compound, symmetry, theory, predicted band gap [eV]
In7BSe20, Cm, ML-HSE06 hybrid DFT, 1.72
YGa5(OH)6F12, "P-3, #147", ML-HSE06 hybrid DFT, 6.43